Machine-learning estimates, not calculations

{"formula": "alpha-quartz silica", "sg": "P3_221, no. 154", "case": "Ga_Si–Zn_Si pair", "xc": "estimated HSE06", "remark": "shallow levels aren't counted", "(+1/0) level relative to the valence band maximum [eV]": 0.39}
{"formula": "m-hafnium oxide", "case": "Se_O–W_Hf pair", "xc": "estimated HSE06", "Eb ((Se_O–W_Hf)•••• formed from Se_O•• + W_Hf••, isolated defects minus complex) [eV]": -0.62}
{"formula": "bixbyite indium oxide", "case": "Vac_In–Vac_In pair", "xc": "estimated HSE06", "Eb (Fermi level at the host's own trapped hole's level, isolated defects minus complex) [eV]": 0.28}
{"formula": "HfZrO4", "sg": "Pc", "case": "Mg on Hf's site next to a vacancy of Hf, an ordered alloy", "xc": "ML-HSE06", "remark": "shallow levels aren't counted", "(0/-1) level relative to the valence band maximum [eV]": 1.41}
{"formula": "monoclinic gallium oxide", "case": "As_Ga–S_O pair", "xc": "estimated HSE06", "Eb ((As_Ga–S_O)•••• formed from As_Ga•• + S_O••, isolated defects minus complex) [eV]": -1.1}
{"formula": "boron nitride (BN)", "sg": "F-43m, no. 216", "case": "Ba_B–F_N pair", "xc": "ML-predicted HSE06", "remark": "shallow levels aren't counted", "(+2/+1) level relative to the valence band maximum [eV]": 0.42}
{"formula": "wurtzite aluminum nitride", "case": "Cl_N–Ge_Al pair", "xc": "ML-HSE06", "Eb ((Cl_N–Ge_Al)• formed from Cl_N•• + Ge_Al′, isolated defects minus complex) [eV]": 2.28}
{"formula": "c-silicon", "case": "antimony at a substitutional site paired with a vanadium interstitial defect", "xc": "estimated HSE06", "remark": "shallow levels aren't counted", "(+1/0) level relative to the valence band maximum [eV]": 0.95}